(021)-oriented orthorhombic Dy<sub>2</sub>SnS<sub>5</sub> surface [Pbam] | ML-r2SCAN+rVV10 (remark: 4f levels left out) | ionization potential (IP): 6.0 eV
ScRh3 on Ga2AsSb(001) | ML-r²SCAN | γ<sub>int</sub>: -0.1 J m-2
(001)-oriented monoclinic LaW<sub>2</sub>As<sub>5</sub> surface [P2<sub>1</sub>] | an ML model of the study of adsorption in HSE06 (starting from r2SCAN+rVV10's structures) | DFT-HSE06 adsorption energy of atomic hydrogen: -0.5 eV
amorphous Mg75Zn20Ti5 oxide | ML-r²SCAN (remark: a learned potential made the glass) | estimated band gap E<sub>g</sub> including band-tail states: 3.0 eV